Estimates, from a fitted model

# ML-estimated heat of formation [eV/atom]; ML-estimated Debye temperature θ_D [K]; ML-estimated thermal conductivity k [W m⁻¹ K⁻¹]; ML-estimated atomic volume [Å³]
Zr3SnH8C4 -0.38, 427, 5.4, 10.8
P<sub>0.9</sub>As<sub>1.1</sub> -0.02, 253, 10.8, 21
La(HO)2 (space group P-3m1) -2.26, 339, 4.57, 11.6
CuGe<sub>4</sub> 0.04, 325, 29.9, 18.3
Ca4AsBr5 -2.12, 231, 1.55, 31
Cs<sub>2</sub>MnCl<sub>6</sub> -1.69, 142, 0.73, 29
Al0.95Ga0.05S -1.15, 337, 5.6, 21
Pd<sub>5</sub>Si<sub>2</sub> -0.65, 311, 21.3, 14.1
Rh<sub>3</sub>Be -0.22, 441, 54, 12.4
As0.1P0.9I3 -0.13, 103, 0.73, 40
AgBCr2F10 -2.71, 296, 1.11, 13.0
SmLa<sub>2</sub> (space group P-3m1) -0.04, 151, 8.7, 36
Yb<sub>2</sub>Al -0.31, 183, 3.96, 29
Sb3PtCl19 -0.76, 145, 1.01, 28
KAgTe -0.70, 172, 1.03, 30
Pt12P5 (space group I4/m) -0.42, 203, 10.8, 14.9